Estimated by a model fitted to DFT

estimated HSE06 predicts that the Be_Cu-Na_Cu associate in dicopper oxide (space group Pn-3m) (remark: shallow levels aren't counted) has an acceptor level (0/−) above Ev of 2.01 eV.
ML-HSE06 predicts that the Lu_Hf-Cᵢ associate in hafnium dioxide (space group Pca2₁) (remark: shallow levels aren't counted) has a transition level (−/3−) above Ev of 3.94 eV.
surrogate HSE06 gives the Re_B-Re_B associate in h-boron nitride (remark: shallow levels aren't counted) an acceptor level (0/−) above Ev of 4.41 eV.
ML-HSE06 gives the Mg_Zn-Hᵢ associate in sphalerite (zinc(II) sulfide) (remark: shallow levels aren't counted) a transition level (+/−) above Ev of 2.16 eV.
ML-predicted HSE06 gives the Mn_Si-Si_N associate in beta-trisilicon tetranitride a binding energy of the complex for Mn_Si⁰ + Si_N⁺ ⇌ (Mn_Si–Si_N)⁺ (positive = bound) of 2.15 eV.
ML-estimated HSE06 predicts that Mn on Ga's site next to a vacancy of Ga in zinc-blende GaSb (space group F-43m) has a binding energy of the complex for Mn_Ga⁻ + V_Ga⁻ ⇌ (Mn_Ga–V_Ga)²⁻ (positive = bound) of 0.12 eV.
ML-estimated r2SCAN predicts that Ti diffusing interstitially in ordered crystalline indium gallium zinc oxide (space group P2/m) (q = +1) has a migration barrier of 0.94 eV.
ML-predicted HSE06 gives the Sc_Ce-Liᵢ associate in cubic cerium(IV) oxide (remark: shallow levels aren't counted) a donor level (+/0) above Ev of 0.76 eV.
ML-predicted r2SCAN predicts that Ge diffusing interstitially in garnet Y₃Al₅O₁₂ (space group Ia-3d) (q = +4) has a migration barrier of 1.43 eV.
ML-predicted HSE06 predicts that the Si_N-Cuᵢ associate in wurtzite gallium mononitride has a binding energy of the complex for Si_N⁻ + Cuᵢ⁺ ⇌ (Si_N–Cuᵢ)⁰ (positive = bound) of 1.17 eV.
estimated HSE06 gives the Ti_Ge-V_Ge associate in α-quartz germanium oxide (remark: shallow levels aren't counted) a transition level (2−/4−) above Ev of 4.72 eV.
estimated HSE06 predicts that the La_Hf-Oᵢ associate in ordered Hf₀.₅Zr₀.₅O₂ (space group Pc) (ordered alloy) has a binding energy of the complex for La_Hf⁻ + Oᵢ²⁻ ⇌ (La_Hf–Oᵢ)³⁻ (positive = bound) of 0.35 eV.
estimated HSE06 predicts that Ga on O's site next to Re on Ga's site in beta-Ga2O3 (space group C2/m) has a binding energy of the complex for Ga_O⁺ + Re_Ga²⁺ ⇌ (Ga_O–Re_Ga)³⁺ (positive = bound) of 0.48 eV.
estimated HSE06 gives the Cd_Hf-P_O associate in hafnium(IV) silicate (space group I4₁/amd) (remark: shallow levels aren't counted) a transition level (3+/+) below Ec of 5.18 eV.
estimated HSE06 predicts that the As_Sr-Zr_Ti associate in tetragonal strontium titanium oxide (space group I4/mcm) has a binding energy of the complex for As_Sr⁻ + Zr_Ti⁰ ⇌ (As_Sr–Zr_Ti)⁻ (positive = bound) of 0.09 eV.
ML-predicted HSE06 gives the Zr_Mg-V_O associate in magnesium monoxide (space group Fm-3m) (remark: shallow levels aren't counted) a donor level (+/0) above Ev of 5.29 eV.
ML-HSE06 predicts that the Sc_Al-Sn_Al associate in wurtzite aluminium nitride has a binding energy of the complex for Sc_Al⁰ + Sn_Al⁻ ⇌ (Sc_Al–Sn_Al)⁻ (positive = bound) of 0.31 eV.
surrogate HSE06 predicts that the P_Si-Cuᵢ associate in alpha-quartz silicon(IV) oxide (space group P3₂21) (remark: shallow levels aren't counted) has a transition level (0/2−) above Ev of 7.15 eV.
surrogate HSE06 predicts that S on O's site next to interstitial N in rutile TiO2 (space group P42/mnm) has a binding energy of the complex for S_O⁰ + Nᵢ⁻ ⇌ (S_O–Nᵢ)⁻ (positive = bound) of 0.01 eV.
surrogate HSE06 gives Se migration by the vacancy mechanism in Si2N2O (space group Cmc21) (orthorhombic, on N's site, paired with a vacancy of N, charge +2) a migration barrier of 4.78 eV.
ML-estimated HSE06 predicts that the As_C-Kᵢ associate in diamond (carbon) has a binding energy of the complex for As_C⁰ + Kᵢ⁺ + e⁻ ⇌ (As_C–Kᵢ)⁰ (positive = bound) of 1.38 eV.
estimated r2SCAN predicts that Y-vacancy-assisted migration of Y-site Cu in bixbyite yttrium(III) oxide (space group Ia-3) (q = -5) has a migration barrier of 2.08 eV.
surrogate HSE06 gives the Bi_Si-Mnᵢ associate in c-elemental silicon (remark: shallow levels aren't counted) a donor level (+/0) below Ec of 0.31 eV.
estimated r2SCAN gives Mn migration by the vacancy mechanism in ZnO (space group P63mc) (wurtzite, on Zn's site, paired with a vacancy of Zn, charge +1) a migration barrier of 1.51 eV.
ML-estimated HSE06 gives the F_O-Sr_Al associate in theta-aluminium oxide (space group C2/m) a binding energy of the complex for EF = Ev + Eg/2 (positive = bound) of 1.37 eV.
surrogate HSE06 gives the complex formed by S replacing As and a vanadium interstitial in zinc-blende gallium monoarsenide (space group F-43m) (remark: shallow levels aren't counted) a double donor level (2+/+) above Ev of 0.72 eV.
ML-predicted HSE06 predicts that the Be_In-Cl_O associate in bixbyite indium sesquioxide has a binding energy of the complex for Be_In⁺ + Cl_O⁺ ⇌ (Be_In–Cl_O)²⁺ (positive = bound) of 0.54 eV.
surrogate HSE06 predicts that the Re_Mo-Mnᵢ associate in 2H-molybdenum(IV) sulfide (space group P6₃/mmc) has a binding energy of the complex for Re_Mo⁺ + Mnᵢ⁺ ⇌ (Re_Mo–Mnᵢ)²⁺ (positive = bound) of 0.04 eV.
ML-predicted HSE06 predicts that the Clᵢ-Fᵢ associate in hexagonal lanthanum(III) oxide (space group P-3m1) has a binding energy of the complex for EF = Ev + Eg/2 (positive = bound) of 0.49 eV.
ML-predicted HSE06 gives the Sc_Si-Hᵢ associate in 4H-carborundum a binding energy of the complex for Sc_Si⁻ + Hᵢ⁻ ⇌ (Sc_Si–Hᵢ)²⁻ (positive = bound) of -0.02 eV.
surrogate r2SCAN gives P diffusing interstitially in zinc-blende ZnSe (space group F-43m) (q = +1) a migration barrier of 0.67 eV.
ML-estimated HSE06 gives the Mg_Be-Se_O associate in wurtzite beryllium monoxide (space group P6₃mc) (remark: shallow levels aren't counted) a triple donor level (3+/2+) above Ev of 0.03 eV.